Calculated results with some random noise added

Within approximate HSE06, the La_Hf-Sc_Hf pair in HfZrO4 (Pc) (an ordered alloy) (remark: the host may rearrange around La_Hf–Sc_Hf(0)) is found to have a binding energy (positive if they attract) (La_Hf(0) + Sc_Hf(0) → La_Hf–Sc_Hf(0)) of 1.06 eV.